Machine-learning estimates, not calculations

1. GaN, (Cu_i–La_Ga) defect complex: surrogate hybrid DFT (HSE06) (remark: shallow levels aren't counted) (1+/1−) thermodynamic transition level below the conduction band edge 0.11 eV
2. InP, (Cr_i–Be_i) defect complex: ML-estimated hybrid DFT (HSE06) (remark: shallow levels aren't counted) (3+/2+) thermodynamic transition level below the conduction band edge 1.16 eV
3. GaP, (Cu_i–Sn_Ga) defect complex: estimated hybrid DFT (HSE06) (remark: shallow levels aren't counted) (2+/0) thermodynamic transition level below the conduction band edge 0.77 eV
4. polar orthorhombic HfO2 in Pca21, (Sc_Hf–S_O) defect complex: ML-predicted hybrid DFT (HSE06) (remark: shallow levels aren't counted) (1+/1−) thermodynamic transition level below the conduction band edge 3.79 eV
5. 3C-SiC, complex formed by a vanadium atom occupying a Si lattice site and a Ta atom occupying a Si lattice site: estimated hybrid DFT (HSE06) (remark: shallow levels aren't counted) (2+/1+) thermodynamic transition level below the conduction band edge 1.67 eV
6. tetragonal rutile SnO2, (N_i–Be_Sn) defect complex: ML-hybrid DFT (HSE06) (remark: shallow levels aren't counted) (1+/0) thermodynamic transition level below the conduction band edge 0.98 eV
7. AlN, (C_Al–C_Al) defect complex: ML-predicted hybrid DFT (HSE06) (remark: shallow levels aren't counted) (2+/0) thermodynamic transition level below the conduction band edge 2.78 eV
8. HfZrO4 in Pc, Ga on Hf's site next to Si on Zr's site, an ordered alloy: ML-predicted hybrid DFT (HSE06) (remark: shallow levels aren't counted) (1+/0) thermodynamic transition level below the conduction band edge 4.78 eV
9. sinoite (Si2N2O), (Cr_i–F_N) defect complex: ML-hybrid DFT (HSE06) (remark: shallow levels aren't counted) (1+/0) thermodynamic transition level below the conduction band edge 3.31 eV
10. alpha-Al2O3 in R-3c, (Zn_Al–Ca_Al) defect complex: ML-estimated hybrid DFT (HSE06) (remark: shallow levels aren't counted) (0/1−) thermodynamic transition level below the conduction band edge 6.93 eV
11. monoclinic ZrO2, (Cu_i–C_i) defect complex: estimated hybrid DFT (HSE06) (remark: shallow levels aren't counted) (5+/2+) thermodynamic transition level below the conduction band edge 2.58 eV
12. rutile TiO2 in P42/mnm, vacancy of Ti next to a vacancy of Ti: ML-hybrid DFT (HSE06) (remark: shallow levels aren't counted) (0/4−) thermodynamic transition level below the conduction band edge 2.27 eV
13. sphalerite (ZnS), (Zr_Zn–Sr_Zn) defect complex: surrogate hybrid DFT (HSE06) (remark: shallow levels aren't counted) (2+/0) thermodynamic transition level below the conduction band edge 1.06 eV
14. HfSiO4 in I41/amd, P on O's site next to Y on Hf's site: surrogate hybrid DFT (HSE06) (remark: shallow levels aren't counted) (4+/2+) thermodynamic transition level below the conduction band edge 5.25 eV
15. InGaZnO4 in P2/m, (Si_In–Na_In) defect complex, an ordered alloy: surrogate hybrid DFT (HSE06) (remark: shallow levels aren't counted) (0/1−) thermodynamic transition level below the conduction band edge 2.16 eV
16. β-Ga2O3 in C2/m, (N_i–In_Ga) defect complex: surrogate hybrid DFT (HSE06) (remark: shallow levels aren't counted) (2+/1+) thermodynamic transition level below the conduction band edge 3.01 eV
17. α-quartz SiO2, (F_i–V_O) defect complex: surrogate hybrid DFT (HSE06) (remark: shallow levels aren't counted) (1+/1−) thermodynamic transition level below the conduction band edge 3.17 eV
18. c-BN, (Si_B–C_B) defect complex: estimated hybrid DFT (HSE06) (remark: shallow levels aren't counted) (0/2−) thermodynamic transition level below the conduction band edge 0 eV
19. hexagonal La2O3 in P-3m1, (Si_La–Be_La) defect complex: ML-hybrid DFT (HSE06) (remark: shallow levels aren't counted) (3+/2+) thermodynamic transition level below the conduction band edge 4.89 eV
20. β-Si3N4 in P63/m, Al on Si's site next to interstitial Be: ML-predicted hybrid DFT (HSE06) (remark: shallow levels aren't counted) (1+/1−) thermodynamic transition level below the conduction band edge 1.69 eV
21. cubic Y2O3 in Ia-3, Lu on Y's site next to Lu on Y's site: ML-hybrid DFT (HSE06) (remark: shallow levels aren't counted) (0/1−) thermodynamic transition level below the conduction band edge 0.17 eV